Q: What does ML-DFT-r2SCAN give for Rb2ZnO2 (P21/c)?
A: The static relative permittivity is 9.0.